Estimates for ideal, clean interfaces

ML-r2SCAN+rVV10 run on P63/mmc V2AlC(0001) on Fm-3m SrCl2(111) (remark: this method failed a lab check: work of separation) finished: W_sep = 0.88 J/m^2
ML-r2SCAN+rVV10 run on Pnma BaCu2Se2(100) on R-3m RbLuSe2(0001) finished: W_sep = 0.45 J/m^2
ML-r2SCAN+rVV10 run on monoclinic TaAs2(10-1) on a CsCl-type TmTl(111) substrate finished: W_sep = 2.27 J/m^2
ML-r2SCAN+rVV10 run on orthorhombic TiSi(110) on a η′-Cu6Sn5(100) substrate finished: W_sep = 2.38 J/m^2
ML-r2SCAN+rVV10 run on bcc Cr(110) on a cubic NbRuSb(110) substrate (remark: this method failed a lab check: work of separation) finished: W_sep = 3.71 J/m^2
ML-r2SCAN+rVV10 run on B2 HoMg(100) on a cubic SrPd2(100) substrate finished: W_sep = 2.9 J/m^2
ML-r2SCAN+rVV10 run on cubic Ir(100) on an antifluorite Ir2P(110) substrate finished: W_sep = 4.96 J/m^2
ML-r2SCAN+rVV10 run on hexagonal PtSn(10-10) on a pyrite-type CuS2(100) substrate finished: W_sep = 0.81 J/m^2
ML-r2SCAN+rVV10 run on fcc Au(110) on a trigonal Ag2BaS2(10-11) substrate (remark: this method failed a lab check: work of separation) finished: W_sep = 1.25 J/m^2
ML-r2SCAN+rVV10 run on hexagonal TaSi2(10-10) on a cubic YP(100) substrate finished: W_sep = 2.03 J/m^2
ML-r2SCAN+rVV10 run on rutile IrO2(100) on a trigonal HfS2(0001) substrate (remark: this method failed a lab check: work of separation) finished: W_sep = 0.99 J/m^2
ML-r2SCAN+rVV10 run on hexagonal C(0001) on a cubic ZrIr3(111) substrate finished: W_sep = 0.74 J/m^2
ML-r2SCAN+rVV10 run on tetragonal Cs2HgO2(110) on an antifluorite K2Te(110) substrate finished: W_sep = 0.39 J/m^2
ML-r2SCAN+rVV10 run on Cmcm SrSn(010) on C2/m Nb2Se(001) finished: W_sep = 0.86 J/m^2
ML-r2SCAN+rVV10 run on rhombohedral NiS(02-21) on an orthorhombic BiInO3(010) substrate (remark: this method failed a lab check: work of separation) finished: W_sep = 0.93 J/m^2
ML-r2SCAN+rVV10 run on hexagonal Ti2InN(0001) on a hexagonal Na3P(0001) substrate (remark: this method failed a lab check: work of separation) finished: W_sep = 0.82 J/m^2